Surrogate-model predictions

| formula | symmetry | system | functional | result |
|---|---|---|---|---|
| rock-salt magnesium monoxide | - | nearest-neighbor C_i–C_Mg pair | estimated HSE | binding energy of the complex (neutral defects, positive = bound) 5.2 eV |
| sinoite (disilicon dinitride oxide) | - | nearest-neighbor V_O–Cl_N pair | ML-predicted HSE | binding energy of the complex (Cl_N^• + V_O^× ⇌ (Cl_N-V_O)^•, positive = bound) 0.97 eV |
| zinc-blende cadmium(II) telluride | - | nearest-neighbor O_i–As_Te pair | ML-predicted HSE | binding energy of the complex (Fermi energy at the conduction band edge, positive = bound) 0.26 eV |
| monoclinic zirconium(IV) oxide | P21/c | nearest-neighbor Nb_Zr–Cl_O pair | ML-HSE | binding energy of the complex (neutral defects, positive = bound) 1.07 eV |
| hexagonal boron nitride | - | Cu replacing B paired with Ag replacing B | ML-estimated HSE | binding energy of the complex (Ag_B′ + Cu_B′ ⇌ (Ag_B-Cu_B)′′, positive = bound) 0.39 eV |
| germanium-I | - | nearest-neighbor H_i–Co_i pair | estimated HSE | binding energy of the complex (Co_i^• + H_i′ ⇌ (Co_i-H_i)^×, positive = bound) 0.98 eV |
| α-aluminum(III) oxide | R-3c | nearest-neighbor Ni_i–Li_Al pair | ML-HSE | binding energy of the complex (Li_Al^× + Ni_i^••• ⇌ (Li_Al-Ni_i)^•••, positive = bound) 2.06 eV |
| diamond cubic elemental silicon | - | nearest-neighbor Ni_Si–I_Si pair | ML-estimated HSE | binding energy of the complex (I_Si^• + Ni_Si′ ⇌ (I_Si-Ni_Si)^×, positive = bound) 1.62 eV |
| wurtzite gallium mononitride | P63mc | nearest-neighbor Zr_Ga–Sc_Ga pair | ML-HSE | binding energy of the complex (Sc_Ga^× + Zr_Ga^• ⇌ (Sc_Ga-Zr_Ga)^•, positive = bound) 0.09 eV |
| HfO2 (hafnium(IV) oxide) | Pca21 | nearest-neighbor P_Hf–As_O pair | ML-estimated HSE | binding energy of the complex (As_O^• + P_Hf^• ⇌ (As_O-P_Hf)^••, positive = bound) 1.73 eV |
| ordered Hf0.5Zr0.5O2 | Pc | nearest-neighbor Co_i–V_Zr pair, an ordered alloy | surrogate HSE | binding energy of the complex (Fermi energy at the conduction band edge, positive = bound) 0.8 eV |
| low quartz (silicon(IV) oxide) | - | nearest-neighbor Cu_i–V_Si pair | ML-estimated HSE | binding energy of the complex (V_Si′′′ + Cu_i^• ⇌ (V_Si-Cu_i)′′, positive = bound) 5.61 eV |
| sphalerite (zinc monosulfide) | - | nearest-neighbor Cu_i–N_S pair | ML-estimated HSE | binding energy of the complex (N_S′ + Cu_i^• ⇌ (N_S-Cu_i)^×, positive = bound) 1.09 eV |
| 4H-carborundum | P63mc | nearest-neighbor Si_C–Mg_Si pair | ML-estimated HSE | binding energy of the complex (Mg_Si′′ + Si_C^× ⇌ (Mg_Si-Si_C)′′, positive = bound) -0.3 eV |
| C-type yttrium sesquioxide | - | nearest-neighbor Co_i–Sr_Y pair | ML-estimated HSE | binding energy of the complex (Fermi energy at mid-gap, positive = bound) 0.44 eV |
| diamond (carbon) | - | nearest-neighbor N_C–Cl_C pair | ML-estimated HSE | binding energy of the complex (Cl_C^• + N_C^× ⇌ (Cl_C-N_C)^•, positive = bound) 3.45 eV |
| zinc-blende indium monophosphide | - | nearest-neighbor Na_i–C_In pair | ML-estimated HSE | binding energy of the complex (neutral defects, positive = bound) 0.87 eV |
| InGaZnO4 (indium gallium zinc oxide) | P2/m | nearest-neighbor W_In–W_In pair, an ordered alloy | ML-predicted HSE | binding energy of the complex (W_In^• + W_In^•• ⇌ (W_In-W_In)^•••, positive = bound) -0.22 eV |
| gallium(III) antimonide-I | - | nearest-neighbor Zn_Ga–O_Sb pair | ML-estimated HSE | binding energy of the complex (neutral defects, positive = bound) 1.05 eV |
| zinc-blende ZnSe | - | nearest-neighbor C_i–Ge_Zn pair | surrogate HSE | binding energy of the complex (Fermi energy at the valence band edge, positive = bound) -0.75 eV |
| wurtzite aluminium nitride | P63mc | nearest-neighbor Mn_i–Mn_i pair | ML-HSE | binding energy of the complex (Mn_i^•• + Mn_i^•• ⇌ (Mn_i-Mn_i)^••••, positive = bound) -1.06 eV |
| α-quartz germanium(IV) oxide | - | nearest-neighbor Se_O–Mg_Ge pair | ML-HSE | binding energy of the complex (neutral defects, positive = bound) 2.81 eV |
| rhombohedral perovskite lanthanum aluminium oxide | - | nearest-neighbor F_O–As_Al pair | estimated HSE | binding energy of the complex (Fermi energy at the conduction band edge, positive = bound) 0.78 eV |
| wurtzite zinc monoxide | P63mc | nearest-neighbor F_O–Be_Zn pair | ML-estimated HSE | binding energy of the complex (Be_Zn^× + F_O^• ⇌ (Be_Zn-F_O)^•, positive = bound) 0.21 eV |